Machine-learning estimates, not calculations

ML-predicted r2SCAN+rVV10 predicts that a film of B2 TbMg (111) on δ-NbN (100) has a work of separation of 2.11 J/m².
ML-predicted r2SCAN+rVV10 predicts that a film of tetragonal Ta2Si (211) on hexagonal BaAgP (10-10) (remark: this method failed a lab check: work of separation) has a work of separation of 1.8 J/m².
ML-predicted r2SCAN+rVV10 predicts that P6/mmm ThNi2(0001) on R-3m Sr3P2O8(0001) (remark: this method failed a lab check: work of separation) has a work of separation of 0.67 J/m².
ML-predicted r2SCAN+rVV10 gives P4/mbm Mo3B2(110) on P-3m1 PtSe2(0001) a work of separation of 2.22 J/m².
ML-predicted r2SCAN+rVV10 gives a film of hexagonal Pt2Si3 (0001) on TiSi2-type RuAl2 (001) (remark: this method failed a lab check: work of separation) a work of separation of 2.7 J/m².
ML-predicted r2SCAN+rVV10 gives a film of cubic Rb2S (110) on zinc-blende ZnTe (110) a work of separation of 0.48 J/m².
ML-predicted r2SCAN+rVV10 gives a film of cubic TaC (100) on tetragonal AgGaS2 (110) (remark: this method failed a lab check: work of separation) a work of separation of 0.99 J/m².
ML-predicted r2SCAN+rVV10 predicts that a film of rhombohedral LiRhO2 (10-14) on rhombohedral Y6WO12 (11-20) has a work of separation of 1.37 J/m².
ML-predicted r2SCAN+rVV10 predicts that I4/m Nb5Se4(110) on Pbcn W2C(010) has a work of separation of 2.85 J/m².
ML-predicted r2SCAN+rVV10 predicts that P63/mmc Hf(0001) on F-43m GaP(110) (remark: this method failed a lab check: work of separation) has a work of separation of 2.83 J/m².
ML-predicted r2SCAN+rVV10 gives a film of hexagonal Nb3S4 (10-10) on hexagonal La (0001) a work of separation of 2.22 J/m².
ML-predicted r2SCAN+rVV10 predicts that a film of rhombohedral KDyS2 (10-14) on matlockite-type PbBrF (001) has a work of separation of 0.5 J/m².
ML-predicted r2SCAN+rVV10 gives R-3m Bi3Se4(0001) on P63/mmc VP(10-10) a work of separation of 1.42 J/m².
ML-predicted r2SCAN+rVV10 gives a film of cubic TaC (100) on cubic Yb (100) a work of separation of 2.01 J/m².
ML-predicted r2SCAN+rVV10 predicts that a film of cubic Ge (111) on cubic K2PdCl6 (111) has a work of separation of 0.98 J/m².
ML-predicted r2SCAN+rVV10 predicts that R-3m NaLuS2(0001) on Pnma MoO3(100) has a work of separation of 0.64 J/m².
ML-predicted r2SCAN+rVV10 gives a film of α-MoGe2 (001) on Td-WTe2 (001) a work of separation of 1.26 J/m².
ML-predicted r2SCAN+rVV10 predicts that Pnma GdGaO3(001) on I-42d CuInS2(110) has a work of separation of 1.32 J/m².
ML-predicted r2SCAN+rVV10 gives P4/mbm V3B2(201) on Fm-3m LaH2(110) a work of separation of 2.27 J/m².
ML-predicted r2SCAN+rVV10 gives a film of hexagonal Mg (10-10) on wurtzite-stannite Cu2MgSiSe4 (010) (remark: this method failed a lab check: work of separation) a work of separation of 0.72 J/m².
ML-predicted r2SCAN+rVV10 gives Im-3m Li(100) on I41/amd SrCu2O2(101) (remark: this method failed a lab check: work of separation) a work of separation of 1.52 J/m².
ML-predicted r2SCAN+rVV10 gives a film of β′-TaRu (110) on cubic Fe (110) a work of separation of 4.84 J/m².
ML-predicted r2SCAN+rVV10 gives a film of tetragonal La2O2Te (101) on trigonal Nd2O2Se (0001) a work of separation of 0.86 J/m².
ML-predicted r2SCAN+rVV10 predicts that Ce (001) on top of tetragonal zirconia-type HfO2 (101) (remark: this method failed a lab check: a work of adhesion's change between two substrates) has a work of separation of 1.91 J/m².